{"formula": "AlGaAs (31.25% Al)–In₀.₂₅Al₀.₇₅As₀.₃₁₂₅P₀.₆₈₇₅ heterointerface (substrate: AlAs₀.₈₁₂₅P₀.₁₈₇₅(001))", "xc": "ML-HSE06 + SOC", "remark": "this method failed a lab check", "hole barrier from the first layer into the second [eV]": 0.55}
{"formula": "crystalline Hf₃AlC₄ in contact with Al₂O₃", "xc": "ML-DFT (r2SCAN)", "remark": "a learned potential made the glass; this method failed a lab check", "effective work function [eV]": 3.65}